Task: estimate the ML-r2SCAN+rVV10 with HSE06 band edges result for Sn$_{2}$S$_{3}$(101) (Pnma) deposited on Al$_{2}$O$_{3}$(0001) (R$\bar{3}$c), fit 2.
Answer: valence band lineup (Sn$_{2}$S$_{3}$ measured from Al$_{2}$O$_{3}$) 2.30 eV

Task: estimate the ML-r2SCAN result for TaZnAsO$_{6}$ [P2/m, no. 10].
Answer: ε$_{s}$ 28.4

Task: estimate the ML-r2SCAN+rVV10 result for TaRuTe$_{4}$ in bilayer form (remark: this method failed a lab check).
Answer: work of separation 0.365 J/m²

Q: What does ML-r2SCAN give for a stack with a mixed oxide of calcium (75%) and carbon (25%) between amorphous SiO$_{2}$ and amorphous HfO$_{2}$ (remark: a learned potential made the glass; this method failed a lab check; the HfO2 is largely crystalline)?
A: The V$_{th}$ shift is -0.805 V.

Q: What does ML-r2SCAN+rVV10 with HSE06 band edges give for HoAs(100) (Fm$\bar{3}$m)/LaCuOSe(101) (P4/nmm) (remark: this method failed a lab check; 4f levels left out)?
A: The electron barrier height is 1.54 eV.

Task: estimate the ML-r2SCAN+rVV10 with HSE06 band edges result for a V(110) coating on wurtzite-structured AlN(10$\bar{1}$0).
Answer: electron barrier height 2.60 eV

Q: What does ML-r2SCAN+U give for SnCoY$_{2}$O$_{6}$ [P2$_{1}$/c, no. 14]?
A: The bulk modulus is 174 GPa.

Q: What does ML-r2SCAN with HSE06 band edges give for a Bi-on-S antisite defect (Bi$_{\mathrm{S}}$) in Bi$_{2}$SiS$_{5}$ [P2$_{1}$2$_{1}$2$_{1}$, no. 19] (remark: further charges may be stable)?
A: The ε(-1/0) − E$_{v}$ is 1.35 eV.

Q: What does ML-r2SCAN give for ThCa$_{2}$B$_{6}$C$_{3}$ [I4/mmm, no. 139]?
A: The bulk modulus is 139 GPa.

Q: What does ML-PBEsol give for Ni21Ga2B6 [Fm-3m]?
A: The electron-phonon resistivity at 300 K is 26.8 μΩ-cm.

Task: estimate the ML-r2SCAN result for Zn$_{12}$Mn$_{3}$Y [P4/mmm, no. 123].
Answer: enthalpy of formation -0.14 eV per atom

Q: What does ML-r2SCAN give for Ta$_{2}$B on a ZnS(001) substrate?
A: The interfacial energy γ is 1.13 J/m².

Q: What does ML-r2SCAN give for largely disordered LaHf on amorphous ZrO2 (remark: a learned potential made the glass)?
A: The ideal work of separation with unrelaxed surfaces is 4.37 J/m².

Task: estimate the ML-r2SCAN result for a largely disordered Re$_{3}$Y/a-HfSiO$_{4}$ stack (remark: a learned potential made the glass; this method failed a lab check).
Answer: effective metal work function 3.83 eV

Q: What does ML-r2SCAN+rVV10 give for TaNOF$_{6}$ [P1, no. 1]?
A: The elastic shear modulus is 12.0 GPa.

Task: estimate the ML-r2SCAN+rVV10 result for ML PbI$_{2}$ in contact with RhTe$_{2}$.
Answer: work of separation without relaxation 0.21 J/m²